crystal, symmetry, case, method, remark, result
a-Ca0.64Pb0.36OxNy (N/(N+O) = 0.17), -, -, ML-r2SCAN with HSE06's shift, a learned potential made the glass; this method failed a lab check, predicted Tauc gap 2.58 eV
Fr2I6Te6W3, #163, -, ML-r2SCAN+U+rVV10, -, bulk modulus 15.0 GPa
CeCrO6Sb, #163, -, ML-hybrid DFT (HSE06), -, predicted Eg 2.63 eV
Li3Mn2S6Ti, #156, -, ML-DFT (r2SCAN), -, bulk modulus 55 GPa
Al2C5Cd2Hf9Tl2, #160, -, ML-DFT (r2SCAN), -, shear modulus of elasticity 87 GPa
NbVInC, P63mc, -, ML-DFT (r2SCAN), -, E_form -0.45 eV atom⁻¹
MgNi2Sb6Zr5, #22, -, ML-PBEsol + spin-orbit coupling, -, bulk resistivity at room temperature 70 μΩ cm
Ta3Sr electrode on a-Al2O3, -, -, ML-DFT (r2SCAN), a learned potential made the glass; this method failed a lab check, effective work function 3.26 eV
AsO6SrV, #14, -, ML-hybrid DFT (HSE06), -, predicted Eg 4.25 eV
cubic NaCl(100) deposited on trigonal Li2ZrF6(10-10), -, -, ML-r2SCAN+rVV10 with HSE06 band edges, -, band offset VBM(NaCl) − VBM(Li2ZrF6) 3.11 eV
Be2H6Ru, #148, -, ML-DFT (r2SCAN), -, bulk modulus 31.4 GPa
AgAu3Ca12Mg4, #71, -, ML-hybrid DFT (HSE06), -, predicted Eg 0.00 eV
cubic Au(111) deposited on monoclinic InGa3N4(010) [wurtzite (11-20)], -, -, ML-r2SCAN+rVV10 with HSE06 band edges, this method failed a lab check, n-type SBH 0.70 eV
cubic PtAl(100) deposited on orthorhombic ScAlN2(010) [wurtzite (10-10)], -, -, ML-r2SCAN+rVV10 with HSE06 band edges, this method failed a lab check, n-type SBH 2.20 eV
triclinic Ca2V2O7(100) deposited on orthorhombic BiF3(010), -, -, ML-r2SCAN+rVV10 with HSE06 band edges, -, band offset VBM(Ca2V2O7) − VBM(BiF3) 0.79 eV
Ga3InP4, #215, Ru at the Ga position, ML-r2SCAN with HSE06 band edges, further charges may be stable, transition level ε(0/-1) measured from the VBM 1.30 eV
Cu3Ge5Mn2Ti12Zr3, #139, -, ML-DFT (r2SCAN), -, orientation-averaged linear expansion coefficient α(300 K) 9.5 ppm/°C
GaSeSr2, #194, -, ML-DFT (LDA), -, E_form -1.25 eV atom⁻¹
Mo5Si3 contact on AlGaSb2(001), -, -, ML-r2SCAN with HSE06 band edges, this method failed a lab check, n-type SBH 0.52 eV
CO7Ta2, #10, "(10-1)-oriented surface, from the bulk band edges", ML-r2SCAN+U, -, ionization potential (IP) 8.12 eV
cubic Sc4C3(100) deposited on cubic K2O(111), -, -, ML-r2SCAN+rVV10 with HSE06 band edges, -, band offset VBM(Sc4C3) − VBM(K2O) 2.66 eV
Ca5Fe2(CO3)8, P1, (110) surface, ML-DFT (r2SCAN), -, surface energy 0.52 J m⁻²
AgCuHgSiSe4, I-4, Mn on Cu's site, ML-r2SCAN with HSE06 band edges, further charges may be stable, transition level ε(+1/0) measured from the VBM 0.82 eV
CsInTe3Zr, #14, -, ML-DFT (r2SCAN), -, E_form -0.99 eV atom⁻¹
tetragonal Ba2SnO4(001) deposited on tetragonal SrO2(001), -, -, ML-r2SCAN+rVV10 with HSE06 band edges, -, band offset VBM(Ba2SnO4) − VBM(SrO2) 0.53 eV
ScIn3 contact on 6H-SiC(000-1), -, -, ML-r2SCAN with HSE06 band edges, this method failed a lab check, n-type SBH 1.46 eV
O16Se3TeZr2, #62, at 300 kelvin, ML-DFT (r2SCAN), -, κL (isotopically pure) 0.89 W/(m·K)
CuNiPtSn, #47, -, ML-DFT (r2SCAN), -, shear modulus of elasticity 60 GPa
C9H17VO6, #4, "neutral missing H atom, under hydrogen-rich conditions", ML-r2SCAN+rVV10, -, ΔEf 1.48 eV
Hf2Si9Zr, #166, (10-14)-oriented surface, ML-DFT (r2SCAN), -, WF 4.42 eV
Ga2O5Pb, #63, interstitial Li atom, ML-r2SCAN with HSE06 band edges, further charges may be stable, transition level ε(+1/0) measured from the VBM 2.44 eV
Ga7H11Ca3O2S, P-1, -, ML-r2SCAN+rVV10, -, valence-band hole effective mass 1.53 m0